Estimated by a model fitted to DFT

Calculations on the complex formed by a nickel interstitial and fluorine substituting for nitrogen in c-BN with estimated HSE06 yield a pairing energy ((F_{N}–Ni_{i})^+3 formed from F_{N}^+2 + Ni_{i}^+1, positive if bound) of -1.71 eV.
Calculations on Hf on Ga's site next to Nb on Ga's site in β-Ga2O3 in C2/m with estimated HSE06 (remark: shallow levels aren't counted) yield a (+2/+1) defect level above the top of the valence band of 3.17 eV.